Rough figures, taken from calculations and perturbed at random

diamond cubic elemental silicon, boron substitutional neighboring the manganese interstitial | approximate DFT-HSE06 | (0/+) thermodynamic transition level above the valence band edge 0.98 eV
beta-trisilicon tetranitride in P6₃/m, carbon-on-silicon substitution neighboring a phosphorus-on-silicon substitution | approximate DFT-HSE06 | (3-/-) thermodynamic transition level above the valence band edge 4.63 eV
monoclinic hafnium(IV) oxide in P2₁/c, niobium-on-hafnium substitution neighboring the hydrogen interstitial | approximate DFT-HSE06 | (0/+) thermodynamic transition level above the valence band edge 3.47 eV
bixbyite In2O3 in Ia-3, F on O's site next to N on O's site | approximate DFT-HSE06 | (+/2+) thermodynamic transition level above the valence band edge 1.52 eV
α-germanium, gallium substitutional neighboring a sulfur substitutional | approximate DFT-HSE06 | (0/+) thermodynamic transition level above the valence band edge 0.28 eV
ordered Hf₀.₅Zr₀.₅O₂ in Pc, strontium-on-hafnium substitution neighboring a titanium-on-hafnium substitution, an ordered alloy | approximate DFT-HSE06 (remark: the host may rearrange around Sr_Hf–Ti_Hf(0)) | (2-/0) thermodynamic transition level above the valence band edge 1.12 eV
zinc-blende indium monophosphide in F4̄3m, beryllium-on-indium substitution neighboring a phosphorus-on-indium antisite | approximate DFT-HSE06 | (0/+) thermodynamic transition level above the valence band edge 1.09 eV
A-lanthanum sesquioxide, zirconium-on-lanthanum substitution neighboring an oxygen vacancy | approximate DFT-HSE06 | (2+/3+) thermodynamic transition level above the valence band edge 3.54 eV
cubic yttrium sesquioxide, fluorine-on-oxygen substitution neighboring a zirconium-on-yttrium substitution | approximate DFT-HSE06 | (-/0) thermodynamic transition level above the valence band edge 5.14 eV
cubic diamond (carbon), hydrogen interstitial | approximate DFT-HSE06 | (-/0) thermodynamic transition level above the valence band edge 4.26 eV
indium gallium zinc oxide in P2/m, lithium-on-zinc substitution neighboring an indium vacancy, an ordered alloy | approximate DFT-HSE06 (remark: Li_Zn–v_In(0) can rearrange into a lower defect; the host may rearrange around Li_Zn–v_In(0); the host may rearrange around Li_Zn–v_In(-1); Li_Zn–v_In can rearrange into a lower defect) | (-/0) thermodynamic transition level above the valence band edge 0.96 eV
hafnon (hafnium(IV) silicate), fluorine-on-oxygen substitution neighboring a titanium-on-hafnium substitution | approximate DFT-HSE06 (remark: some electrons of F_O–Ti_Hf(-4) may be the host's own) | (4-/3-) thermodynamic transition level above the valence band edge 6.99 eV
zinc-blende gallium monoarsenide in F4̄3m, sulfur-on-arsenic substitution neighboring a gallium vacancy | approximate DFT-HSE06 | (2-/-) thermodynamic transition level above the valence band edge 0.44 eV
monoclinic ZrO2 in P21/c, C on O's site next to Ta on Zr's site | approximate DFT-HSE06 (remark: at or just beyond a band edge in HSE06) | (2-/-) thermodynamic transition level above the valence band edge 5.83 eV
α-gallium mononitride, boron-on-gallium substitution neighboring the beryllium interstitial | approximate DFT-HSE06 | (0/2+) thermodynamic transition level above the valence band edge 2.83 eV
β-Ga2O3 in C2/m, Ca on Ga's site next to a vacancy of O | approximate DFT-HSE06 | (2+/3+) thermodynamic transition level above the valence band edge 0.06 eV